# Learned estimates of DFT results for real and hypothetical materials (not calculations)

Rh2(SeO4)3 (space group R-3); ML-r2SCAN+rVV10; bulk modulus 58 GPa
BiInO₄ (space group P4̄2₁m, no. 113); ML-r2SCAN meta-GGA; bulk modulus 158 GPa